Learned estimates of DFT results for possibly hypothetical materials (not first-principles results).

I4/mcm AgAuF4(100) on C2/c Nb2O5(100); ML-r2SCAN+rVV10 with HSE06 band edges; band offset VBM(film) − VBM(substrate): 0.41 eV
melt-quenched amorphous Al$_{18.7}$Si$_{15.2}$Ba$_{10.7}$O$_{27.7}$N$_{27.7}$; ML-r2SCAN+rVV10 (remark: a learned potential made the glass); E-modulus: 106 GPa
amorphous Nb89Mg11 oxynitride with 64% N; ML-r2SCAN+rVV10 (remark: a learned potential made the glass); mass per unit volume: 4.98 g/cm^3
Cs$_3$Ga$_3$In$_{19}$Ru$_2$Zn$_9$ (R$\bar{3}$m); ML-HSE06; estimated energy band gap: 0.00 eV
O$_3$W (P2$_1$/c), point defect I$_{\mathrm{O}}$; ML-r2SCAN with HSE06 band edges (remark: further charges may be stable); trap level E$_t$ − E$_v$ (+1/0): 2.94 eV
N$_5$ScTi$_4$ (C2/m); ML-r2SCAN; electron-phonon resistivity at 300 K: 25.7 μΩ cm
In$_{0.5}$Ga$_{0.5}$Sb/Hg$_{0.3125}$Cd$_{0.625}$Mg$_{0.0625}$Te interface grown on Zn$_{0.0625}$Cd$_{0.9375}$Te(110); ML-HSE06 + spin-orbit coupling (remark: this method failed a lab check); band offset VBM(first layer) − VBM(second layer): 0.57 eV
Be$_2$F$_7$H$_4$Li$_2$N (Pnma); ML-r2SCAN; estimated energy band gap: 7.71 eV